Machine-learning estimates for possibly hypothetical materials (not simulated directly).

Task: estimate the ML-DFT (r2SCAN) result for the (110) surface of Na2MoO4 in P-1.
Answer: specific surface energy 0.32 J/m²

Task: estimate the ML-DFT (PBEsol) result for the (102) surface plane of Au<sub>6</sub>CuNi in I4/mmm.
Answer: specific surface energy 1.24 J/m²

Task: estimate the ML-DFT (r2SCAN) result for the (110) surface plane of Bi<sub>2</sub>MnZr<sub>4</sub> in I4/mcm.
Answer: specific surface energy 0.84 J/m²

Q: What does ML-DFT (r2SCAN) give for the (0001) surface plane of GaCa<sub>2</sub>Si<sub>3</sub> in P6/mmm?
A: The specific surface energy is 0.91 J/m².